Surrogate-model predictions:

We ran ML-r2SCAN on ScNpMoO$_6$ in No. 102 and found that its electron mass (in the ab plane) is 4.8 m_e.
When Ba4N2ICl in R-3m is calculated with ML-r2SCAN+rVV10, the electron mass (in the ab plane) is 0.52 m_e.